Calculated results with some random noise added

[approximate HSE06] diamond-cubic silicon, migration of the Ni interstitial, charge state 0: barrier to long-range migration in three dimensions = 0.14 eV
[approximate HSE06] α-quartz silica, As_Si-As_Si (remark: the host may rearrange around As_Si–As_Si(0)): (+2/0) transition level above the valence band = 2.27 eV